Machine-learning estimates, not calculations

* baddeleyite-type HfO2, complex of P replacing an O atom and Re substituting for Hf: estimated HSE06 complex binding energy with E_F at the conduction band's bottom 0.43 eV
* 3C-SiC, S_C-Sn_Si complex: surrogate HSE06 binding energy evaluated at mid-gap -0.2 eV